At the ML-HSE06 on a learned potential's paths level, Sb migration by the interstitial mechanism in In2AlSb3 (space group I-4m2) (path: the easiest) shows an activation energy for migration of 0.38 eV.
According to ML-r2SCAN+rVV10, triclinic H₁₀O₃S₁₄Se₄ (space group P1̄) has a hole effective mass m_p* of 4.9 m₀.
According to ML-r2SCAN+rVV10, Mo (110) bonded to CaWO₄ (001) (remark: this method failed a lab check) has a work of separation W_sep of 1.47 J/m^2.
At the ML-r2SCAN+rVV10 level, monoclinic Ba₂Sb₄Sr₃ (space group P2₁/c) shows an average electron effective mass of 1.13 m₀.
At the ML-r2SCAN+rVV10 with HSE06 band edges level, Cl vacancy in Cs2AgErCl6 (space group Fm-3m) (remark: further charges may be stable; 4f levels left out) shows an acceptor ionization energy (0/-) of 4.08 eV.
At the ML-r2SCAN level, monoclinic C₅Sb₂Sc₃V₉ (space group P2) shows a shear modulus of 90 GPa.
According to ML-r2SCAN, the (001) surface of Y3In2 (space group Cmmm) has an E_surf of 1.11 J/m^2.
At the ML-r2SCAN level, the neutral point defect V(O) in tetragonal Ba₄O₁₀Ti₃ (space group I4/mmm) (O-rich) shows an E_f of 4.80 eV.
At the ML-DD-RSH-CAM level, hexagonal GaNO₁₂Ti₆ (space group P6̄) shows a predicted bandgap of 4.00 eV.
At the ML-r2SCAN level, Nb2Se3 on GaP(001) shows an interfacial energy per unit area (γ_int) of 0.96 J/m^2.
According to ML-r2SCAN+rVV10, the HoMg (100)/c-BN (110) interface (remark: this method failed a lab check) has a work of separation W_sep of 2.07 J/m^2.
According to ML-r2SCAN+rVV10, the (0 0 1) monoclinic AsAu₃Cs₄Nd₂Sn₂ surface (space group Cm) (remark: 4f levels left out) has a VBM depth below vacuum of 1.65 eV.
At the ML-r2SCAN level, the neutral point defect V(O) in tetragonal CoGeO₆Sb (space group P4₂nm) (O-rich) shows an E_f of 3.35 eV.
According to ML-r2SCAN, a-As₆Ge₁₂P₁₉Se₆₃ (remark: a learned potential made the glass) has a DC dielectric constant of 9.5.
At the ML-r2SCAN+rVV10 level, amorphous Ge8Se62S30 (remark: a learned potential made the glass) shows a gravimetric density of 3.55 g/cm³.
At the ML-r2SCAN level, a WB₂/ZnSe (001) Schottky contact shows an interfacial energy per unit area (γ_int) of 1.80 J/m^2.
At the ML-HSE06 level, monoclinic AgBa₄GaS₆ (space group P2₁/c) shows a predicted bandgap of 3.11 eV.
At the ML-r2SCAN with hybrid band edges level, a-P₂Hf₂O₇ on GaN (remark: a learned potential made the glass; this method failed a lab check) shows a conduction-edge offset (barrier for electrons) of 3.27 eV.
At the ML-PBEsol level, monoclinic C₇Hf₁₂NSc₂ (space group Cm) shows a predicted bandgap of 0.00 eV.
According to ML-r2SCAN+rVV10, the PdCoSeO₆ bilayer (remark: this method failed a lab check) has an ideal work of separation of 0.437 J/m^2.
At the ML-r2SCAN+rVV10 with HSE06 band edges level, a LaFeO₃ (100)/SnO₂ (100) junction shows a valence band lineup (LaFeO₃ measured from SnO₂) of 0.93 eV.
At the ML-r2SCAN level, the (1 0 0) tetragonal O₂Sn surface (space group P4₂/mnm) shows a DFT-r2SCAN adsorption energy of atomic sulfur of 0.80 eV.
According to ML-r2SCAN+rVV10 with HSE06 band edges, the 1L-GaTe/Cd (101̄0) interface (remark: this method failed a lab check) has an electron injection barrier of 0.53 eV.
At the ML-r2SCAN level, orthorhombic Al₂Co₂Y₅ (space group Pbam) shows a heat of formation of -0.23 eV/atom.
At the ML-r2SCAN level, the (1 1 0) orthorhombic Cd₉O₁₁Pd₄ surface (space group Cmmm) shows a work function Φ of 4.27 eV.
At the ML-r2SCAN+rVV10 level, the (1 1 1) orthorhombic CdHoLiP₂ surface (space group Pnma) shows an E_surf of 0.96 J/m^2.
At the ML-r2SCAN level, tetragonal In₂KRbSn₂ (space group P4mm) shows a predicted bandgap of 0.00 eV.
According to ML-r2SCAN+rVV10, the (0 1 0) monoclinic Ga₃InTe₄ surface (space group P2₁/c) has a VBM depth below vacuum of 5.19 eV.
According to ML-r2SCAN+rVV10, the (1 1 0) tetragonal Ca₃Hf₅N₁₀TeW surface (space group P4₂/mmc) has a VBM depth below vacuum of 4.08 eV.
At the ML-r2SCAN with HSE06 band edges level, Sc on Mg's site in Ca2MgO3 (space group P-3m1) (in the growth that favours it most) (remark: further charges may be stable) shows a defect formation enthalpy with the Fermi energy at midgap of -1.42 eV.
At the ML-r2SCAN level, monoclinic Al₉Ca₄Cu₁₄Pa₄ (space group Pm) shows a heat of formation of -0.27 eV/atom.
At the ML-PBE0 level, cubic BeCl₂ (space group Fd3̄m) shows a static dielectric constant ε_0 of 3.81.